Surrogate-model predictions

crystal  symmetry  case  method  remark  result
GaP  -  carbon-for-phosphorus substitution complexed with a cadmium-for-gallium substitution  ML-HSE06  shallow levels aren't counted  double acceptor level (−1/−2) above E_v 0.38 eV
monoclinic HfO₂  P2₁/c  aluminum-for-hafnium substitution complexed with an interstitial cobalt atom  ML-estimated HSE06  -  binding energy (energy cost of separating the pair) for Fermi energy at the conduction band edge 0.45 eV
GaAs  -  sulfur-for-arsenic substitution complexed with an interstitial copper atom  ML-HSE06  -  binding energy (energy cost of separating the pair) for neutral pair from neutral constituents 0.66 eV
theta-Al2O3  C2/m  interstitial Li next to interstitial Ni  surrogate HSE06  shallow levels aren't counted  triple donor level (+3/+2) above E_v 1.68 eV
α-quartz GeO₂  P3₁21  silicon-for-germanium substitution complexed with an yttrium-for-germanium substitution  surrogate HSE06  -  binding energy (energy cost of separating the pair) for Si_Ge⁰ + Y_Ge⁺² -> (Si_Ge-Y_Ge)⁺² 0.49 eV
4H-SiC  -  chromium-for-carbon substitution complexed with an interstitial iron atom  ML-estimated HSE06  -  binding energy (energy cost of separating the pair) for Cr_C⁻¹ + Feᵢ⁰ -> (Cr_C-Feᵢ)⁻¹ 0.87 eV
monoclinic ZrO₂  P2₁/c  manganese–vacancy pair moving on the zirconium sublattice, charge state -1  ML-estimated r2SCAN  -  migration barrier 2.91 eV
AlN  -  gallium-for-nitrogen substitution complexed with a lithium-for-aluminum substitution  surrogate HSE06  -  binding energy (energy cost of separating the pair) for Ga_N⁺⁴ + Li_Al⁰ -> (Ga_N-Li_Al)⁺⁴ 5.56 eV
rhombohedral YOF  R3̄m  nitrogen diffusing interstitially, charge state -1  ML-r2SCAN  -  migration barrier 1.77 eV
C  Fd3̄m  yttrium at a substitutional site complexed with an interstitial manganese atom  ML-estimated HSE06  -  binding energy (energy cost of separating the pair) for Y_C⁻¹ + Mnᵢ⁰ -> (Y_C-Mnᵢ)⁻¹ 1.9 eV
sinoite (Si₂N₂O)  -  fluorine-for-oxygen substitution complexed with a zinc-for-silicon substitution  ML-predicted HSE06  shallow levels aren't counted  transition level (−1/−3) above E_v 5.75 eV
HfSiO₄  I4₁/amd  carbon-for-silicon substitution complexed with a silicon-on-hafnium antisite defect  ML-predicted HSE06  shallow levels aren't counted  transition level (−2/−4) above E_v 6.38 eV
β-Ga2O3  C2/m  Si on Ga's site next to interstitial Co  ML-estimated HSE06  -  binding energy (energy cost of separating the pair) for Fermi energy at mid-gap -0.84 eV
InP  -  nickel diffusing interstitially, charge state +2  surrogate r2SCAN  -  migration barrier 0.81 eV
alpha-SnO  -  indium-for-tin substitution complexed with an yttrium-for-tin substitution  ML-estimated HSE06  -  binding energy (energy cost of separating the pair) for Fermi energy at the conduction band edge 0.24 eV
zircon (ZrSiO₄)  -  rhenium-for-silicon substitution complexed with a silicon-on-oxygen antisite defect  estimated HSE06  shallow levels aren't counted  transition level (+6/+3) above E_v 1.86 eV
diamond cubic Si  Fd-3m  C on Si's site next to vanadium (V, which isn't a vacancy) on Si's site  surrogate HSE06  -  binding energy (energy cost of separating the pair) for neutral pair from neutral constituents 0.47 eV
fluorite CaF₂  -  oxygen-for-fluorine substitution complexed with a fluorine vacancy defect  ML-HSE06  -  binding energy (energy cost of separating the pair) for neutral pair from neutral constituents 4.5 eV
rhombohedral perovskite AlLaO₃  -  calcium-for-lanthanum substitution complexed with a zinc-for-aluminum substitution  surrogate HSE06  -  binding energy (energy cost of separating the pair) for neutral pair from neutral constituents 0.52 eV
InGaZnO4  P2/m  Mg on Ga's site next to interstitial Na, an ordered alloy  ML-estimated HSE06  -  binding energy (energy cost of separating the pair) for Fermi energy at the valence band edge 0.09 eV
GaN  -  iron-for-gallium substitution complexed with an interstitial oxygen atom  ML-predicted HSE06  -  binding energy (energy cost of separating the pair) for Fe_Ga⁰ + Oᵢ⁺¹ -> (Fe_Ga-Oᵢ)⁺¹ 0.45 eV
2H-WS₂  -  nitrogen-for-sulfur substitution complexed with a phosphorus-for-sulfur substitution  ML-HSE06  -  binding energy (energy cost of separating the pair) for neutral pair from neutral constituents 0.44 eV
anatase TiO₂  -  iodine-for-oxygen substitution complexed with an yttrium-for-titanium substitution  estimated HSE06  -  binding energy (energy cost of separating the pair) for Fermi energy at mid-gap 0.15 eV
cubic Y2O3  Ia-3  Ga on Y's site next to Zn on Y's site  surrogate HSE06  shallow levels aren't counted  transition level (−1/−3) above E_v 5.2 eV